Au2Sc3Si4 (C2/m)
functional: ML-r2SCAN
universal anisotropy index: 0.6

Cr2Zr3 (P4/mmm)
functional: ML-r2SCAN
universal anisotropy index: 0.5

AuCd2Ag2 (C2/m)
functional: ML-r2SCAN
universal anisotropy index: 4

GdCoGe (Pnma)
functional: ML-r2SCAN
universal anisotropy index: 0.5

BaZn2BeGe (I4mm)
functional: ML-r2SCAN
universal anisotropy index: 0.4

CoSc4SnTe2 (Cccm)
functional: ML-r2SCAN+rVV10
universal anisotropy index: 0.6

Mg2Po15Sc8Tl6 (P-31m)
functional: ML-r2SCAN
universal anisotropy index: 0.5

Ba2BiNZn (P21/m)
functional: ML-r2SCAN+rVV10
universal anisotropy index: 0.4

V6H21BN3P (Cc)
functional: ML-r2SCAN+rVV10
universal anisotropy index: 0.7

CoMgRuSi (F-43m)
functional: ML-r2SCAN
universal anisotropy index: 0.08

CdNdNi4 (Pmma)
functional: ML-r2SCAN
universal anisotropy index: 0.22

Ti6N2AsS3 (P-6m2)
functional: ML-r2SCAN
universal anisotropy index: 0.16